Approximate values: calculated results with some random noise added.

In approximate DFT (r2SCAN), the minimum computed energy of the pair at 3.61 Å relative to the pair at its shortest separation (total charge -2) associated with a defect pair of a carbon dopant on a boron site and a boron vacancy in BN (F4̄3m) is about 0.5 eV.
The approximate DFT (r2SCAN) number for the minimum computed energy of the pair at 4.19 Å relative to the pair at its shortest separation (total charge -4) of a defect pair of a nitrogen dopant on an oxygen site and an yttrium vacancy in cubic Y₂O₃ (remark: N_O–v_Y(-4) may not be converged) is -0.77 eV.
The predicted minimum computed energy of the pair at 4.54 Å relative to the pair at its shortest separation (total charge -3) for a defect pair of a phosphorus dopant on a nitrogen site and a gallium vacancy in wurtzite GaN (P6₃mc) (remark: P_N–v_Ga can rearrange into a lower defect), using approximate DFT (r2SCAN), is 1.07 eV.
Turning to a defect pair of a carbon dopant on an oxygen site and a lanthanum dopant on a hafnium site in monoclinic HfO₂ (P2₁/c), the approximate DFT (r2SCAN) minimum computed energy of the pair at 4.49 Å relative to the pair at its shortest separation (total charge -3) amounts to -0.30 eV.
System: a defect pair of a carbon dopant on an oxygen site and a scandium dopant on a hafnium site in ordered Hf₀.₅Zr₀.₅O₂ (Pc, ordered alloy phase); functional: approximate DFT (r2SCAN); minimum computed energy of the pair at 4.2 Å relative to the pair at its shortest separation (total charge -3): -0.40 eV.
In approximate DFT (r2SCAN), the minimum computed energy of the pair at 4.37 Å relative to the pair at its shortest separation (total charge +2) associated with a defect pair of an oxygen dopant on a nitrogen site and a silicon dopant on an aluminum site in wurtzite AlN (P6₃mc) is about -0.9 eV.
With the approximate DFT (r2SCAN) functional, the minimum computed energy of the pair at 3.74 Å relative to the pair at its shortest separation (total charge 0) for a defect pair of a carbon dopant on a gallium site and a carbon dopant on a nitrogen site in wurtzite GaN works out to about 1.12 eV.
In the case of a defect pair of an yttrium dopant on an aluminum site and a zinc dopant on an aluminum site in wurtzite AlN (P6₃mc), the minimum computed energy of the pair at 4.37 Å relative to the pair at its shortest separation (total charge -1) from approximate DFT (r2SCAN) is about 0.2 eV.
According to approximate DFT (r2SCAN), the minimum computed energy of the pair at 4.82 Å relative to the pair at its shortest separation (total charge 0) for a defect pair of a fluorine dopant on an oxygen site and a lanthanum dopant on a zirconium site in ordered Hf₀.₅Zr₀.₅O₂ (Pc, ordered alloy phase) equals about 0.4 eV.
